* ZrSi$_{3}$S$_{8}$ in No. 4: ML-r²SCAN and r²SCAN+rVV10 static ε$_{r}$ 8.0